According to ML-r2SCAN meta-GGA, V3Sb on top of InAs (110) has an interface energy of 0.90 J m-2.

At the ML-r²SCAN+rVV10 level, barium arsenide (BaAs3) in No. 12 shows an estimated band gap of 0.00 eV.

According to ML-r2SCAN meta-GGA, BeNa2S4Si in No. 194 has an estimated band gap of 2.89 eV.

At the ML-r²SCAN+U level, Ag9Hf8Li15O36Ti4 in No. 2 shows a static ε_r of 20.8.

According to ML-r²SCANh, lithium niobium oxide (LiNbO3) in No. 36 (remark: without LO-TO splitting) has a top zone-centre optical mode of 897 cm^-1.

According to ML-r2SCAN meta-GGA, Ce2O2Po in No. 164 has a hole effective mass m_p* of 9.5 m_0.

At the ML-r2SCAN meta-GGA level, the (110) surface of lanthanum titanium gold oxide (La5Ti2Au5O17) in No. 128 shows a surface energy σ of 0.87 J m-2.

According to ML-r²SCAN+rVV10 with HSE06 band edges, the Im-3m Ta (111)/F-43m CdSe (110) interface (remark: this method failed a lab check) has a barrier height Φ_Bn of -0.23 eV.

At the ML-r²SCAN+rVV10 with HSE06 band edges level, Pm-3m Sr3BiN (110) on Fd-3m La2Hf2O7 (110) shows a VBO (film relative to the substrate) of 4.41 eV.

At the ML-r2SCAN meta-GGA level, amorphous Al40Sc35Y25 oxide (remark: a learned potential made the glass) shows an energy of formation per atom of -3.45 eV/atom.

According to ML-r²SCAN+rVV10 with HSE06 band edges, Sn incorporated on the Sb sublattice in NaS2Sb in No. 2 (growth conditions giving the lowest defect formation energy) (remark: further charges may be stable) has a formation energy ΔE_f with the Fermi level at the center of the bandgap of 0.31 eV.

According to ML-r2SCAN meta-GGA, RbWO3 in Pnma has an estimated band gap of 0.00 eV.

According to ML-r2SCAN meta-GGA, TiAl2 on top of Si (111), with segregated Au has an interface energy of 0.82 J m-2.

According to ML-r²SCAN+rVV10, ClSbSe2Sn in No. 12 has a hole effective mass m_p* of 0.43 m_0.

At the ML-r²SCAN+U+rVV10 level, iron iodide (FeI3) in No. 148 shows a G of 9.6 GPa.

According to ML-DFT (PBEsol), aluminum zirconium arsenide (Al12Zr35As25) in No. 12 has a bulk modulus B of 128 GPa.

According to ML-r²SCAN+rVV10, the (11-20) surface of Cu3Sr2Bi intermetallic in No. 166 has a surface energy σ of 0.69 J m-2.

At the ML-r²SCAN+rVV10 with HSE06 band edges level, single-layer ZrNCl contacted by CoSi2 (110) (remark: this method failed a lab check) shows a barrier height Φ_Bn of 0.34 eV.

At the ML-r²SCAN+rVV10 level, ClFMgO6Se2 in No. 147 (at T = 300 K) shows a κ_L (isotopically pure) of 1.77 W m⁻¹ K⁻¹.

According to ML-r²SCAN+rVV10, strontium gold scandium telluride (SrAuScTe3) in No. 63 (temperature: 300) has an isotopically pure average lattice thermal conductivity at 300 K (r2SCAN, BTE) of 0.86 W m⁻¹ K⁻¹.

At the ML-HSE06 with spin-orbit coupling where it matters, over all directions level, rubidium europium iodide (RbEu2I5) in No. 14 shows a m_e* of 1.00 m_0.

At the ML-r2SCAN meta-GGA level, As2F2K3NaO6 in No. 18 shows an electronic part of the relative permittivity (ε_el) of 2.28.

At the ML-r²SCAN+rVV10 level, Li2BiSbS4 in Pmn21 shows a hole effective mass m_p* of 0.98 m_0.

At the ML-HSE06 hybrid DFT level, As4La2O9 in No. 2 shows an electronic part of the relative permittivity (ε_el) of 3.55.

At the ML-r²SCAN, quasi-harmonic to first order level, HfZn2FeNi4 intermetallic in No. 25 shows a r2SCAN-calculated average linear thermal expansivity at T = 300 K of 12.1 ppm/K.

According to ML-r2SCAN meta-GGA, amorphous Hf0.76B0.19Na0.05O1.83 (remark: a learned potential made the glass) has a static relative permittivity of 15.8.

At the ML-r²SCAN+rVV10 with HSE06 band edges level, Br incorporated on the Se sublattice in P6Sb4Se18 in No. 14 (growth conditions giving the lowest defect formation energy) (remark: further charges may be stable) shows a formation energy ΔE_f with the Fermi level at the center of the bandgap of 0.90 eV.

At the ML-r²SCAN+rVV10 on a learned potential's paths level, Eu interstitial migration in europium bismuth oxide (Eu4Bi2O) in No. 139 (ion charge: 2, path: the easiest) shows a migration barrier of 1.30 eV.

According to ML-r2SCAN meta-GGA, Cs4S5Te in No. 11 has a m_e* of 0.99 m_0.

At the ML-r2SCAN meta-GGA level, Al4Ba4HfO14Sn in No. 13 shows a bulk modulus B of 111 GPa.

According to ML-r2SCAN meta-GGA, amorphous S17Sb11Te72 (remark: a learned potential made the glass) has a static relative permittivity of 35.8.

According to an ML model of a learned potential, amorphous SiO2-Al2O3-TiO2 (21.8 mol% TiO2 and 14.9 mol% Al2O3, balance SiO2) has a volumetric mass density of 2.51 g/cc.